{"formula": "amorphous Nb0.92Ti0.08O2.46", "xc": "ML-r2SCAN with HSE06's shift", "remark": "a learned potential made the glass; this method failed a lab check", "estimated Tauc bandgap Eg [eV]": 4.1}